Surrogate-model predictions

With ML-predicted r²SCAN+rVV10, we obtain for a Ba2PbO4 (001) [I4/mmm]/TiO2 (100) [P42/mnm] stack a work of separation of 0.5 J/m².